Estimates, from a fitted model

# ML-estimated band-gap energy [electron volts]; ML-estimated formation enthalpy [eV/atom]; ML-estimated thermal conductivity [W/m·K]; ML-estimated elastic modulus [GPa]
LiTl2InCl6: 3.8 -1.41 0.42 23
AgCr5Se8: 0.74 -0.65 1.7 69
Mg2 Na1 Ni3 S5: 0.9 -0.97 2.2 77
orthorhombic Ge1 S5 Sr3 (Pnma): 3.1 -1.80 1.2 57
Ba0.999Yb0.001ICl: 5.9 -2.58 0.9 33
Ca3ZnN2O: 2.1 -1.52 3.9 140
Cs2 Hg1 Sn1 Te4: 1.1 -0.68 0.40 20
O11 Ta2 Tl4: 2.4 -1.73 3.6 140